Estimated by a model fitted to DFT

SrF2(111)/Rb2S(111) interface by ML-predicted r²SCAN+rVV10 => W_sep 0.2 J/m²
NbB(001)/YCu5(11-21) interface by ML-predicted r²SCAN+rVV10 => W_sep 3.7 J/m²
InS(010)/CuInTe2(110) interface by ML-predicted r²SCAN+rVV10 => W_sep 0.7 J/m²
Cu3Al(001)/InBi(001) interface by ML-predicted r²SCAN+rVV10 => W_sep 1.2 J/m²
MoN(10-11)/Pt2Si(112) interface by ML-predicted r²SCAN+rVV10 => W_sep 2.7 J/m²
Ba2In2O5(100)/PbF2(110) interface by ML-predicted r²SCAN+rVV10 => W_sep 1.5 J/m²
YRh2(110)/MgSc2S4(110) interface by ML-predicted r²SCAN+rVV10 (remark: this method failed a lab check: work of separation) => W_sep 2.2 J/m²
P6/mmm YSi2(10-10) on Pnma TlAgTe(100) by ML-predicted r²SCAN+rVV10 (remark: this method failed a lab check: work of separation) => W_sep 0.6 J/m²
Pnma CaH2(011) on I41/a CaZnF4(101) by ML-predicted r²SCAN+rVV10 => W_sep 1.5 J/m²
Cu3Au(111)/MgMoN2(10-10) interface by ML-predicted r²SCAN+rVV10 (remark: this method failed a lab check: work of separation) => W_sep 1.7 J/m²
P-3m1 TiTe2(0001) on Pnma Pt2Ge3(100) by ML-predicted r²SCAN+rVV10 => W_sep 1.1 J/m²
P63/mmc Zr(10-10) on Fd-3m Ti2C(100) by ML-predicted r²SCAN+rVV10 => W_sep 3.2 J/m²
Im-3m K(111) on Fm-3m Rh(110) by ML-predicted r²SCAN+rVV10 => W_sep 1.5 J/m²
I4/mmm NbPd3(112) on P63/mmc MoSe2(0001) by ML-predicted r²SCAN+rVV10 (remark: this method failed a lab check: work of separation) => W_sep 1.2 J/m²
TiRu(110)/TiAl3(112) interface by ML-predicted r²SCAN+rVV10 => W_sep 4.3 J/m²
ZrIr3(110)/V2MoO8(010) interface by ML-predicted r²SCAN+rVV10 (remark: this method failed a lab check: work of separation) => W_sep 2.8 J/m²
Fm-3m Cu(100) on I-43d Sc4C3(110) by ML-predicted r²SCAN+rVV10 (remark: this method failed a lab check: work of separation) => W_sep 2.3 J/m²
R-3m RbLaO2(10-14) on P-62m CaP(10-10) by ML-predicted r²SCAN+rVV10 => W_sep 1 J/m²
R-3m B6O(01-12) on I4/mmm BaO2(001) by ML-predicted r²SCAN+rVV10 => W_sep 3.2 J/m²
V3B4(112)/BPO4(100) interface by ML-predicted r²SCAN+rVV10 (remark: this method failed a lab check: work of separation) => W_sep 0.8 J/m²
LaPd3(111)/NbO(100) interface by ML-predicted r²SCAN+rVV10 => W_sep 2.9 J/m²
Pm-3m FeCo(110) on Cmc21 Sr2Nb2O7(010) by ML-predicted r²SCAN+rVV10 (remark: this method failed a lab check: work of separation) => W_sep 1.1 J/m²
Sc3InN(110)/InGaSb2(100) [zincblende (110)] interface by ML-predicted r²SCAN+rVV10 (remark: this method failed a lab check: work of separation) => W_sep 2.1 J/m²
Fm-3m TaN(100) on Pm-3m MgPd(111) by ML-predicted r²SCAN+rVV10 => W_sep 2 J/m²
Gd2BiO2(101)/Zr(10-11) interface by ML-predicted r²SCAN+rVV10 => W_sep 2.4 J/m²
MgCu2(111)/Ti3O(0001) interface by ML-predicted r²SCAN+rVV10 => W_sep 4.1 J/m²
P63/mmc Cd(10-10) on R3m RbIO3(11-20) by ML-predicted r²SCAN+rVV10 (remark: this method failed a lab check: work of separation) => W_sep 0.5 J/m²
Fm-3m Na2O(110) on I-42d ZnSnP2(100) by ML-predicted r²SCAN+rVV10 => W_sep 0.7 J/m²
CuAu(001)/RhTe(10-10) interface by ML-predicted r²SCAN+rVV10 => W_sep 1.9 J/m²
P4/nmm Ta2Se(001) on I41md TaP(001) by ML-predicted r²SCAN+rVV10 => W_sep 2.6 J/m²
δ-NbN(100)/KTbS2(10-11) interface by ML-predicted r²SCAN+rVV10 (remark: this method failed a lab check: work of separation) => W_sep 0.7 J/m²
R-3c Ga2O3(01-12) on Pnma TlAgTe(100) by ML-predicted r²SCAN+rVV10 => W_sep 0.6 J/m²